ML-HSE06+D3 predicts that MgSrTeSe (space group R3m) has a predicted Eg^SOC of 2.3 eV. ML-r2SCAN+SOC predicts that Ag3PTe4 (space group Pmn21) has a valence-band linear Rashba/Dresselhaus spin-splitting coefficient of 0.454 eV Å. ML-r2SCAN predicts that double perovskite Ca2ZnWO6 has a birefringence Δn of 0.02. ML-r2SCAN gives Ca8LaY3Mg4P8 (space group R-3m) a reflectivity at 633 nm of 25 %.